A fitted model's guesses for real and hypothetical materials

| Formula | Space group | Case | Functional | Remark | Formation energy with Fermi level at valence band top (charge +1) [eV] |
|---|---|---|---|---|---|
| BaP8 | P-1 | O on P's site, in the growth that favours it most | ML-r2SCAN with HSE06 band edges | further charges may be stable | 1.6 |